Rough figures, taken from calculations and perturbed at random

With approximate HSE06, we obtain for the Li_Ga-S_O pair in β-Ga2O3 a binding energy evaluated at the conduction band's bottom of 0.62 eV.
With approximate HSE06, we obtain for Al on Si's site next to As on Si's site in α-quartz SiO2 a binding energy of the pair in charge state -2 of -0.77 eV.